Machine-learning estimates for materials that may not exist (not simulated directly):

1. amorphous nickel-yttrium-phosphorus (78 at.% Ni, 6 at.% Y and 16 at.% P): ML-DFT-r2SCAN (remark: a learned potential made the glass; the modulus is about 15% above a fully relaxed glass's) Young's modulus 115 GPa
2. largely disordered Sr3Sb on amorphous ZrO2: ML-DFT-r2SCAN (remark: a learned potential made the glass) unrelaxed work of separation 3.32 J m⁻²
3. AgCuInGaTe4 (I-4), Mg on Ga's site: ML-DFT-HSE06 (remark: further charges may be stable) trap level E_t − E_v (-/0) 0.04 eV
4. a-SiO₂/(Ga,Nb)O_x/a-HfO₂ (Ga:Nb = 50:50 in the interlayer): ML-DFT-r2SCAN (remark: a learned potential made the glass; this method failed a lab check; the HfO2 is largely crystalline) ΔVt 0.001 V
5. CdP₂ (P4₃2₁2), Ag interstitial: an ML model of the study of a defect (r2SCAN, against HSE06's band edges) (remark: further charges may be stable) formation energy of the defect with the Fermi level at mid-gap, under growth conditions that favour it 1.37 eV
6. ZnTiO₃(0001) on monoclinic BiVO₄(111̄): ML-r2SCAN+rVV10 with HSE06 band edges valence band step from the substrate to the film -0.56 eV
7. RbCoIrF6 (P-31c), at 300 K: ML-r2SCAN+U isotopically pure lattice thermal conductivity 1.61 W/mK
8. hexagonal MoTe₂(0001) on a CuInS₂(101) substrate: ML-r2SCAN+rVV10 (remark: this method failed a lab check) W_sep 0.25 J m⁻²